Estimated by a model fitted to DFT

ZrSi2(021)/IrGe(001) by estimated r2SCAN+rVV10 -> work of separation 2.99 J/m²
P42/mnm SnO2(101) on Fm-3m BaF2(110) by estimated r2SCAN+rVV10 -> work of separation 0.96 J/m²
TiSb2(101)/TmIn3(110) by estimated r2SCAN+rVV10 -> work of separation 1.74 J/m²
TaRu(101)/ZnSe(110) by estimated r2SCAN+rVV10 (remark: this method failed a lab check: work of separation) -> work of separation 1.89 J/m²
Hf5Al3N(10-10)/ScRh3(100) by estimated r2SCAN+rVV10 -> work of separation 5.63 J/m²
P63/mcm Zr5Si3(10-10) on Pnnm PtGe2(010) by estimated r2SCAN+rVV10 -> work of separation 3.12 J/m²
Pt(111) on top of ruthenium diboride-structured RuB2(110) by estimated r2SCAN+rVV10 (remark: this method has passed no lab check, and failed one on pairs that react) -> work of separation 4.3 J/m²
Ca(001) on NaF(110) (rock salt structure) by estimated r2SCAN+rVV10 (remark: this method failed a lab check: a work of adhesion's change between two substrates) -> work of separation 0.71 J/m²